| formula | system | method | remark | result |
|---|---|---|---|---|
| As14S48Se38 glass | - | ML-r2SCAN+D3 | a learned potential made the glass | formation energy per atom 0.05 eV per atom |
| wayneburnhamite (Pb3Ca2Si3O11) | (0001) slab | ML-r2SCAN | - | γ_surf 0.61 J m⁻² |